Crystal  Symmetry  Method  Predicted band gap E$_{g}$ [eV]
Na$_{2}$Co$_{2}$B$_{12}$O$_{21}$  C2/c  ML-r2SCAN+U  3.8